Surrogate-model predictions

wurtzite GaN, complex of phosphorus replacing a nitrogen atom and a Sn_Ga substitution by surrogate HSE06 => neutral binding energy -0.06 eV
monoclinic HfO2 in P21/c, Re on Hf's site next to interstitial H by ML-estimated HSE06 => neutral complex dissociation energy 1.87 eV
alpha-aluminium oxide, defect pair of interstitial vanadium and substitutional Y on the Al site by ML-predicted HSE => pair binding energy (positive means attraction) for Fermi energy at mid-gap 0.24 eV